Learned estimates of DFT results for materials that may not exist (not first-principles results):

compound, symmetry, theory, "absorption cross section per particle volume (C_abs/V) for a small sphere immersed in water, 700 to 1350 nm [μm²/μm³]"
ZnPt6Si5, Immm, ML-DFT-r2SCAN, 5.73
CrSe7, P4/mmm, ML-DFT-r2SCAN, 4.76
Mn2PdTe4, C2/m, ML-DFT-r2SCAN, 6.06
AgSrBa, C2/m, ML-DFT-r2SCAN, 8.16
Ti4SiSeN2, P-6m2, ML-DFT-r2SCAN, 5.07
Sr2N, P-3m1, ML-r2SCAN+rVV10, 14.6
InAu3Pd2, Fddd, ML-DFT-r2SCAN, 4.54
Sr4Zr2TiGe6Ir9, P-31m, ML-DFT-r2SCAN, 5.27
GaCuPdRh, P4mm, ML-DFT-r2SCAN, 5.39
AlGa2Zn, Ama2, ML-DFT-r2SCAN, 0.95
AgFe7, Fm-3m, ML-DFT-r2SCAN, 5.19
AlGa2, C2/m, ML-DFT-r2SCAN, 1.09